# Machine-learning estimates for materials that may not exist (not simulated directly)

ML-r2SCAN+rVV10 run on AgMg (110) on a MgO (001) substrate (remark: this method failed a lab check) finished: ideal work of separation = 0.58 J/m2